Approximate values from a learned model.

Q: What does ML-r2SCAN+U give for melilite-type CoK2O7V2?
A: The hole mass is 15.6 m_e.

Q: What does ML-r2SCAN+rVV10 give for BRh3Zr (Pm-3m)?
A: The estimated band gap is 0.00 eV.

Task: estimate the ML-r2SCAN+rVV10 result for a film of hexagonal AuSn(10-11) on perovskite CaSnO3(010) (remark: this method failed a lab check).
Answer: work of separation 1.27 J/m²

Task: estimate the ML-r²SCAN result for an Yb3Si5 contact on 3C-SiC(100).
Answer: interface energy 2.03 J/m²

Task: estimate the ML-r2SCAN+rVV10 result for the interface between Au(111) and TiB(101) (FeB structure) (remark: this method failed a lab check).
Answer: work of separation 2.98 J/m²

Task: estimate the ML-r²SCAN result for the (10-10) surface of Ba7Ca2 (P3121).
Answer: work function 2.38 eV

Task: estimate the ML-r2SCAN+rVV10 result for the gallium–indium anti-site defect pair in GaIn7Sb8 (F-43m) (charge: 0).
Answer: energy to exchange two nearby atoms -0.15 eV

Task: estimate the ML-r2SCAN+rVV10 with HSE06 band edges result for 1L SnO in contact with Co(10-10) (remark: this method failed a lab check).
Answer: electron barrier 1.78 eV

Task: estimate the ML-r2SCAN+rVV10 with HSE06 band edges result for an As substitutional on O in Ge2OS (Pm) (at the chemical potential limit most favorable to the defect) (remark: further charges may be stable).
Answer: formation energy with Fermi level in mid gap 0.91 eV

Q: What does ML-r2SCAN+rVV10 with HSE06 band edges give for tetragonal Sn(101) on cubic BAs(110) (remark: this method failed a lab check)?
A: The electron barrier is 1.53 eV.

Task: estimate the ML-r2SCAN+rVV10 with HSE06 band edges result for cubic PbTiO3(100) covered by SiC(100) [F-43m].
Answer: valence offset (film less substrate) 1.09 eV

Task: estimate the ML-r²SCAN result for C4HfV3Zn12 (R3m).
Answer: bulk modulus 140 GPa